Machine-learning estimates, not calculations

corundum aluminum(III) oxide, Cᵢ migration, charge state 0 by ML-DFT-HSE06 → migration barrier 2.59 eV
4H-carborundum (space group P6₃mc, #186), C-on-Si antisite paired with Ag at the Si position (C_Si–Ag_Si) by surrogate DFT-HSE06 → pair binding energy for Ag_Si[-] + C_Si[0] -> (Ag_Si-C_Si)[-] (energy released on pairing) 0.62 eV
diamond cubic elemental silicon, Mn interstitial paired with a substitutional Te atom (Mnᵢ–Te_Si) by ML-predicted DFT-HSE06 (remark: shallow levels aren't counted) → donor level (+/0) above Ev 1.13 eV
polar orthorhombic hafnium(IV) oxide, Siᵢ migration, charge state +2 by estimated DFT-r2SCAN → migration barrier 1.78 eV